Estimates, from a fitted model

Al0.2357Fe0.7072O — ML-estimated C44: 49.4 GPa